Wherever a method is named below, the value is a machine-learned estimate of what it would give, not a calculation or measurement. Some random noise has been added.

Density functional theory with ML-estimated hybrid DFT (HSE06) puts the binding energy (positive if they attract) (between neutral defects) for the La-Ru pair (La_B–Ruᵢ) in h-BN (P6₃/mmc) at 1.64 eV.
Checked the ML-estimated hybrid DFT (HSE06) binding energy (positive if they attract) (between neutral defects) for the Se-F pair (Se_O–F_i) in corundum (Al2O3) and got 0.34 eV.
The ML-estimated hybrid DFT (HSE06) result for the association energy for neutral pair from neutral constituents (> 0 is attractive) of the Sr–vacancy complex (Sr_B–v_N) in c-boron nitride is 9.5 eV.
The ML-estimated hybrid DFT (HSE06) number for the pairing energy (neutral defects, positive if bound) of a vacancy of O next to interstitial O in rutile GeO2 (P42/mnm) is 7.55 eV.
For the binding energy (positive if they attract) (between neutral defects) for the (C_F–B_i) defect complex in CaF2 (Fm-3m, no. 225), the ML-estimated hybrid DFT (HSE06) value is 7.0 eV.
As for the nitrogen–copper complex (N_O–Cu_i) in tetragonal HfSiO4 (I4_1/amd), the binding energy E_b (positive = bound) for neutral defects with ML-estimated hybrid DFT (HSE06) comes out at 5.0 eV.
Question: For a complex of a S vacancy and a Bi-for-W substitution (VS–BiW) in tungstenite (WS2) (P6_3/mmc, No. 194), what is the binding energy (positive if they attract) (between neutral defects) in ML-estimated hybrid DFT (HSE06)? Answer: 2.0 eV.
For interstitial N next to interstitial Zr in MgO (Fm-3m), the association energy (positive if bound) for neutral defects at the ML-estimated hybrid DFT (HSE06) level of theory is 7.7 eV.
The E$_{b}$ (neutral defects, positive = bound) that ML-estimated hybrid DFT (HSE06) assigns to the B$_\text{i}$-B$_\text{i}$ complex in ferroelectric orthorhombic HfO$_{2}$ is -0.3 eV.
